These calculated values have been blurred a little, so none is exact

corundum (Al$_{2}$O$_{3}$), O–H complex (O$_{i}$–H$_{i}$) / approximate HSE06 hybrid DFT / complex binding energy (positive if bound) for neutral pair from neutral constituents 2.61 eV
zinc blende Si$_{0.5}$Ge$_{0.5}$, Sn–Sn complex (SnGe–SnGe), an ordered alloy / approximate HSE06 hybrid DFT (remark: Sn_Ge–Sn_Ge(0) can rearrange into a lower defect; Sn_Ge(0) can rearrange into a lower defect) / complex binding energy (positive if bound) for E$_{F}$ at the VBM -0.05 eV